Estimates for ideal, clean interfaces

[ML-r²SCAN+rVV10] orthorhombic Zn2SnO4(010) [spinel (110)]/tetragonal CuGaSe2(101) stack: work of separation = 0.82 J/m^2
[ML-r²SCAN+rVV10] Pm-3m Cu3Au(111) on P-3m1 CaZn2P2(0001) (remark: this method failed a lab check: work of separation): work of separation = 1.5 J/m^2
[ML-r²SCAN+rVV10] L10 MnPt(101)/tetragonal TaO2(110) stack: work of separation = 1.64 J/m^2
[ML-r²SCAN+rVV10] orthorhombic Fe3Al2Si4(010)/fcc Co(110) stack: work of separation = 4.41 J/m^2
[ML-r²SCAN+rVV10] orthorhombic Ni2Ge(001)/triclinic In4Sn3O12(001) stack (remark: this method failed a lab check: work of separation): work of separation = 1.81 J/m^2
[ML-r²SCAN+rVV10] orthorhombic Sb2Se3(100)/cubic AlAs(110) stack: work of separation = 0.41 J/m^2
[ML-r²SCAN+rVV10] orthorhombic Ag3Sn(021)/B2 TiTc(110) stack: work of separation = 2.95 J/m^2
[ML-r²SCAN+rVV10] Pm-3m LaZn(110) on Fm-3m TaC(100): work of separation = 2.25 J/m^2
[ML-r²SCAN+rVV10] Fm-3m Ag(110) on P21/c SrBiO3(010) (remark: this method failed a lab check: work of separation): work of separation = 1.31 J/m^2
[ML-r²SCAN+rVV10] B1 KI(110)/rhombohedral Ga7Te10(01-12) stack: work of separation = 0.33 J/m^2
[ML-r²SCAN+rVV10] Pm-3m ScRh3(100) on P4/nmm Bi2OS2(001) (remark: this method failed a lab check: work of separation): work of separation = 2.78 J/m^2
[ML-r²SCAN+rVV10] Pnma ZrGe(001) on Fm-3m Fe3Al(100): work of separation = 3.41 J/m^2
[ML-r²SCAN+rVV10] γ′-Cu3Al(100)/hexagonal LaZn5(10-10) stack: work of separation = 2.4 J/m^2
[ML-r²SCAN+rVV10] tetragonal Nb4N5(100)/tetragonal Ni2B(110) stack: work of separation = 3.69 J/m^2
[ML-r²SCAN+rVV10] hexagonal Nd(0001)/tetragonal MoSi2(001) stack: work of separation = 3.41 J/m^2
[ML-r²SCAN+rVV10] hexagonal NbN(10-10)/tetragonal Hf3Ge(100) stack: work of separation = 3.81 J/m^2
[ML-r²SCAN+rVV10] α-Al(111)/orthorhombic CaTiO3(001) stack (remark: this method failed a lab check: work of separation): work of separation = 1.22 J/m^2
[ML-r²SCAN+rVV10] orthorhombic BaPd(010)/CsCl-type PrHg(110) stack: work of separation = 1.03 J/m^2
[ML-r²SCAN+rVV10] Pnnm Ti2Se(110) on F-43m BAs(110) (remark: this method failed a lab check: work of separation): work of separation = 3.02 J/m^2
[ML-r²SCAN+rVV10] cubic Mo3Ga(111)/orthorhombic Y4C5(100) stack: work of separation = 2.46 J/m^2
[ML-r²SCAN+rVV10] orthorhombic CaAg(001)/cubic Fe3O4(111) stack: work of separation = 2.09 J/m^2
[ML-r²SCAN+rVV10] P4/nmm BiOI(001) on I4/mcm RbN3(112): work of separation = 0.23 J/m^2
[ML-r²SCAN+rVV10] Pm-3m LaMg(110) on Fm-3m SrF2(110) (remark: this method failed a lab check: work of separation): work of separation = 0.95 J/m^2
[ML-r²SCAN+rVV10] R-3 Te4O9(0001) on Pnma SnSe(100): work of separation = 0.37 J/m^2